# Surrogate-model predictions (not first-principles results)

When BaGeF6(11-20) [R-3m] on a SrTe(100) [Fm-3m] substrate, coincidence cell 2 is calculated with ML-r2SCAN+rVV10 (remark: this method failed a lab check), the work of separation is 0.34 J m-2.